Estimates for ideal, clean interfaces

Task: estimate the surrogate r²SCAN+rVV10 result for rhombohedral PdCoO₂(0001) on an orthorhombic SrCO₃(100) substrate (remark: this method failed a lab check: work of separation).
Answer: work of separation 1.27 J/m²

Q: What does surrogate r²SCAN+rVV10 give for W(110) on Si-ended Mo3Si(110) (A15 structure) (remark: this method has passed no lab check, and failed one on pairs that react)?
A: The work of separation is 4.35 J/m².

Task: estimate the surrogate r²SCAN+rVV10 result for tetragonal Nb₄O₅(100) on a cubic CuBr(110) substrate (remark: this method failed a lab check: work of separation).
Answer: work of separation 1.75 J/m²

Task: estimate the surrogate r²SCAN+rVV10 result for the Hf(0001)/wolframite-type ZnWO₄(010) interface (remark: this method failed a lab check: a work of adhesion's change between two substrates).
Answer: work of separation 2.77 J/m²

Q: What does surrogate r²SCAN+rVV10 give for α-W(110) on an ε-GaSe(0001) substrate (remark: this method failed a lab check: work of separation)?
A: The work of separation is 0.98 J/m².

Task: estimate the surrogate r²SCAN+rVV10 result for Cmcm ScGe2(021) on I41md NbP(101).
Answer: work of separation 2.68 J/m²

Q: What does surrogate r²SCAN+rVV10 give for CuAu-I-type MnPt(001) on an orthorhombic OsP₂(101) substrate (remark: this method failed a lab check: work of separation)?
A: The work of separation is 3.46 J/m².

Q: What does surrogate r²SCAN+rVV10 give for P-6m2 WN(0001) on Fmmm Cs2P3(001) (remark: this method failed a lab check: work of separation)?
A: The work of separation is 1.01 J/m².

Q: What does surrogate r²SCAN+rVV10 give for cubic Ir₃Ge₇(110) on a cubic LaZn(110) substrate?
A: The work of separation is 2.71 J/m².

Q: What does surrogate r²SCAN+rVV10 give for rhombohedral Ca₂AsI(0001) on a trigonal CaCd₂As₂(0001) substrate?
A: The work of separation is 0.24 J/m².

Q: What does surrogate r²SCAN+rVV10 give for trigonal Ni₂In₃(0001) on a tetragonal Hf₃Te₂(001) substrate?
A: The work of separation is 0.62 J/m².

Q: What does surrogate r²SCAN+rVV10 give for A15 Cr₃Si(100) on a CrB-type TaB(111) substrate?
A: The work of separation is 4.8 J/m².